# Properties predicted by machine learning for possibly hypothetical materials (not first-principles results)

crystal & functional & electron Schottky barrier [eV] \\
\hline
film of CuAu(101) on Nb$_2$O$_5$(111) & ML-r²SCAN+rVV10 with HSE06 band edges & 0.7 \\
film of W(110) on Hf-terminated SrHfO$_3$(101) & ML-r²SCAN+rVV10 with HSE06 band edges & 2.2 \\
film of Re(0001) on diamond-type C(111) & ML-r²SCAN+rVV10 with HSE06 band edges & 4.1 \\
film of Cu(001) on CaMoO$_4$(001) & ML-r²SCAN+rVV10 with HSE06 band edges & 0.5 \\
film of Sb(0001) on Li$_2$O(111) & ML-r²SCAN+rVV10 with HSE06 band edges & 5.4 \\
Cu(001) on Li2O(111) (antifluorite structure) & ML-r²SCAN+rVV10 with HSE06 band edges & 4.6 \\
film of Zn(0001) on SrF$_2$(110) & ML-r²SCAN+rVV10 with HSE06 band edges & 3.7 \\
Pd(001) on MgF2(110) (rutile structure) & ML-r²SCAN+rVV10 with HSE06 band edges & 3.4 \\
Fe(110) on ZrO2(210) (polar orthorhombic hafnia structure) & ML-r²SCAN+rVV10 with HSE06 band edges & 1.7 \\
film of Cu$_3$Au(111) on BaO(001) & ML-r²SCAN+rVV10 with HSE06 band edges & 1.8 \\
film of Pd(001) on LaInO$_3$(100) & ML-r²SCAN+rVV10 with HSE06 band edges & 2.0 \\
film of CuAu(101) on ScN(001) & ML-r²SCAN+rVV10 with HSE06 band edges & 0.0 \\
CuPd(110) on MgWO4(−111) (wolframite structure) & ML-r²SCAN+rVV10 with HSE06 band edges & 1.1 \\
film of Mo(110) on YTaO$_4$(010) & ML-r²SCAN+rVV10 with HSE06 band edges & 1.1 \\
film of Ti(0001) on α-silicon nitride-type Si$_3$N$_4$(10$\bar{1}$0) & ML-r²SCAN+rVV10 with HSE06 band edges & 3.2 \\
film of Rh(111) on TeO$_2$(100) & ML-r²SCAN+rVV10 with HSE06 band edges & 2.1 \\
film of Au(001) on BaF$_2$(111) & ML-r²SCAN+rVV10 with HSE06 band edges & 4.4 \\
Ga(010) on Hf-ended SrHfO3(101) (orthorhombic perovskite structure) & ML-r²SCAN+rVV10 with HSE06 band edges & 2.4 \\
film of AgMg(110) on BaF$_2$(111) & ML-r²SCAN+rVV10 with HSE06 band edges & 2.2 \\
film of Mo(110) on tetragonal zirconia-type ZrO$_2$(101) & ML-r²SCAN+rVV10 with HSE06 band edges & 1.5 \\
film of Ir(001) on KCl(001) & ML-r²SCAN+rVV10 with HSE06 band edges & 3.2 \\
TiAl(101) on Si-ended La2SiO5(010) (X1 oxyorthosilicate structure) & ML-r²SCAN+rVV10 with HSE06 band edges & 1.6 \\
Zn(0001) on LiAlO2(100) (γ-LiAlO2 structure) & ML-r²SCAN+rVV10 with HSE06 band edges & 2.3 \\
film of Au(001) on BaWO$_4$(101) & ML-r²SCAN+rVV10 with HSE06 band edges & 3.6 \\
Ru(0001) on CaMoO4(112) (scheelite structure) & ML-r²SCAN+rVV10 with HSE06 band edges & 0.8 \\
Ce(111) on LaAlO3(10−10) (rhombohedral perovskite structure) & ML-r²SCAN+rVV10 with HSE06 band edges & 1.1 \\
film of Rh(111) on Sn-terminated CaSnO$_3$(010) & ML-r²SCAN+rVV10 with HSE06 band edges & 1.7 \\
film of Ta(110) on CaMoO$_4$(112) & ML-r²SCAN+rVV10 with HSE06 band edges & 0.6 \\
film of Al$_3$Sc(111) on SrO(110) & ML-r²SCAN+rVV10 with HSE06 band edges & 0.9 \\
film of Pt(001) on Bi$_2$O$_3$($\bar{1}$01) & ML-r²SCAN+rVV10 with HSE06 band edges & 1.9 \\
film of Ta(110) on InTaO$_4$(010) & ML-r²SCAN+rVV10 with HSE06 band edges & 1.1 \\
film of Mo(110) on AlN(11$\bar{2}$0) & ML-r²SCAN+rVV10 with HSE06 band edges & 2.7 \\